## hexagonal zirconium diboride (10-11)/tetragonal lead titanate (100), coincidence cell 2
ML-r2SCAN+rVV10 results
remark: this method failed a lab check
ideal work of separation (W_sep): 1.91 J m⁻²

## hexagonal yttrium disilicide (10-11)/cubic titanium nitride (100)
ML-r2SCAN+rVV10 results
remark: this method failed a lab check
ideal work of separation (W_sep): 1.12 J m⁻²